Surrogate-model predictions

## Nb2B3(111)/CrO2(100) junction
ML-estimated r²SCAN+rVV10 results
work of separation: 2.51 J/m^2

## ScS(100)/Cr5B3(001) junction
ML-estimated r²SCAN+rVV10 results
work of separation: 3.25 J/m^2

## Cr5B3(001)/LaRu2(100) junction
ML-estimated r²SCAN+rVV10 results
work of separation: 4.66 J/m^2

## SrPd2(100)/InGaSb2(001) [zincblende (100)] junction
ML-estimated r²SCAN+rVV10 results
remark: this method failed a lab check: work of separation
work of separation: 1.88 J/m^2

## Zr3Si(100)/Sr2ZnN2(001) junction
ML-estimated r²SCAN+rVV10 results
remark: this method failed a lab check: work of separation
work of separation: 2.44 J/m^2

## In(001)/SrZn2As2(10-11) junction
ML-estimated r²SCAN+rVV10 results
remark: this method failed a lab check: work of separation
work of separation: 0.65 J/m^2

## Ti2AlC(0001)/BaCu2S2(101) junction
ML-estimated r²SCAN+rVV10 results
remark: this method failed a lab check: work of separation
work of separation: 2.83 J/m^2

## MoO3(100)/Tm2O2S(0001) junction
ML-estimated r²SCAN+rVV10 results
work of separation: 0.38 J/m^2

## P63/m Nb3S4(10-10) on I41md NbP(101)
ML-estimated r²SCAN+rVV10 results
work of separation: 1.78 J/m^2

## NdCd(100)/AgGaTe2(101) junction
ML-estimated r²SCAN+rVV10 results
remark: this method failed a lab check: work of separation
work of separation: 2.17 J/m^2

## LaSb(100)/Mo5Ge3(110) junction
ML-estimated r²SCAN+rVV10 results
work of separation: 2.04 J/m^2

## Nb2Se3(10-1)/AlF3(01-12) junction
ML-estimated r²SCAN+rVV10 results
remark: this method failed a lab check: work of separation
work of separation: 0.25 J/m^2

## Ibam SiSe2(100) on Cm ScAl3N4(010) [wurtzite (11-20)]
ML-estimated r²SCAN+rVV10 results
work of separation: 0.41 J/m^2

## Mo(111)/AlB2-type YSi2(10-10) junction
ML-estimated r²SCAN+rVV10 results
work of separation: 4.11 J/m^2

## Ba2ZnAs2(010)/SnO2(110) junction
ML-estimated r²SCAN+rVV10 results
work of separation: 1.32 J/m^2

## NdGa2(0001)/hexagonal Si3N4(0001) junction
ML-estimated r²SCAN+rVV10 results
remark: this method failed a lab check: work of separation
work of separation: 3.19 J/m^2